Estimates from a network trained on simulations for known or invented materials (not first-principles results).

ML-GW (G0W0 from r2SCAN) run on CaYGaO4 (space group Pnma) finished: predicted band gap = 6.2 eV